Estimates for ideal, clean interfaces

When orthorhombic BaCO$_3$(001) with an AlB2-type YSi$_2$(10-11) overlayer is calculated with ML-predicted r2SCAN+rVV10 (remark: this method failed a lab check: work of separation), the work of separation (WoS) is 0.47 J/m². We ran ML-predicted r2SCAN+rVV10 on half-Heusler TaRuSb(110) with a tetragonal Zr$_2$Ni(101) overlayer (remark: this method failed a lab check: work of separation) and found that its work of separation (WoS) is 3.54 J/m². When I-42m V3S(110) on P-3m1 TiTe2(0001) is calculated with ML-predicted r2SCAN+rVV10, the work of separation (WoS) is 1.32 J/m². When P6/mmm TaB2(10-11) on I41/amd YSi2(001) is calculated with ML-predicted r2SCAN+rVV10, the work of separation (WoS) is 2.47 J/m². We ran ML-predicted r2SCAN+rVV10 on rhombohedral CaSnF$_6$(01-12) with a rhombohedral Ni$_3$Se$_2$(01-12) overlayer (remark: this method failed a lab check: work of separation) and found that its work of separation (WoS) is 0.42 J/m². We ran ML-predicted r2SCAN+rVV10 on cubic Rb$_2$O(110) with a rhombohedral CuRhO$_2$(10-14) overlayer and found that its work of separation (WoS) is 1.37 J/m². We ran ML-predicted r2SCAN+rVV10 on R-3c Ni3C(01-12) on Fd-3m LiGa(111) and found that its work of separation (WoS) is 2.89 J/m². When Ca(111) on Sr-ended SrZrO3(010) (orthorhombic perovskite structure) is calculated with ML-predicted r2SCAN+rVV10 (remark: this method failed a lab check: a work of adhesion's change between two substrates), the interfacial cleavage energy is 0.83 J/m². We ran ML-predicted r2SCAN+rVV10 on L12 ThRh$_3$(100) with a fcc Cu(100) overlayer and found that its work of separation (WoS) is 4 J/m². When tetragonal CaMoO$_4$(112) with an orthorhombic Ag$_3$AsS$_4$(010) overlayer is calculated with ML-predicted r2SCAN+rVV10, the work of separation (WoS) is 0.5 J/m². When Pm-3m FeNi3(110) on Pnma Ni2Si(100) is calculated with ML-predicted r2SCAN+rVV10, the work of separation (WoS) is 4.72 J/m². When bcc K(100) with a D88 Ti$_5$Si$_3$(0001) overlayer is calculated with ML-predicted r2SCAN+rVV10, the work of separation (WoS) is 0.94 J/m². We ran ML-predicted r2SCAN+rVV10 on Sc(0001) on B-ended TaB2(0001) (aluminium diboride structure) (remark: this method has passed no lab check, and failed one on pairs that react) and found that its interfacial cleavage energy is 5.28 J/m². We ran ML-predicted r2SCAN+rVV10 on tetragonal RbAgO(101) with a fcc Co(110) overlayer (remark: this method failed a lab check: work of separation) and found that its work of separation (WoS) is 1.27 J/m². We ran ML-predicted r2SCAN+rVV10 on orthorhombic Mo$_2$C(101) with a hexagonal Pt$_2$Si$_3$(0001) overlayer and found that its work of separation (WoS) is 3.58 J/m². We ran ML-predicted r2SCAN+rVV10 on hexagonal AgCoO$_2$(10-10) with a cubic Co$_2$MnGa(110) overlayer (remark: this method failed a lab check: work of separation) and found that its work of separation (WoS) is 2.23 J/m². When orthorhombic BaGeO$_3$(001) with a tetragonal Bi$_2$O$_2$Se(112) overlayer is calculated with ML-predicted r2SCAN+rVV10, the work of separation (WoS) is 0.79 J/m². When hexagonal Hf(10-10) with a rhombohedral Sb(01-15) overlayer is calculated with ML-predicted r2SCAN+rVV10, the work of separation (WoS) is 2.48 J/m². We ran ML-predicted r2SCAN+rVV10 on Fm-3m HfB12(100) on F-43m SiC(110) (remark: this method failed a lab check: work of separation) and found that its work of separation (WoS) is 3.85 J/m². We ran ML-predicted r2SCAN+rVV10 on CsCl-type ThTe(110) with a rhombohedral LaCuO$_3$(10-14) overlayer and found that its work of separation (WoS) is 5.87 J/m². When α-CdP$_2$(100) with a cubic YZn(100) overlayer is calculated with ML-predicted r2SCAN+rVV10 (remark: this method failed a lab check: work of separation), the work of separation (WoS) is 1.89 J/m². When Cmcm Gd3NbO7(010) on I4/mmm Sr4As2O(001) is calculated with ML-predicted r2SCAN+rVV10, the work of separation (WoS) is 0.97 J/m². We ran ML-predicted r2SCAN+rVV10 on hexagonal CaIn$_2$P$_2$(0001) with a zircon-type CaCrO$_4$(101) overlayer and found that its work of separation (WoS) is 0.86 J/m². We ran ML-predicted r2SCAN+rVV10 on Im-3m Ta(110) on P-6m2 MoC(11-20) and found that its work of separation (WoS) is 5.13 J/m².